ML-r2SCAN predicts that NbPt6Al (space group P4/mmm) has a longitudinal speed of sound of 4.70 km s⁻¹.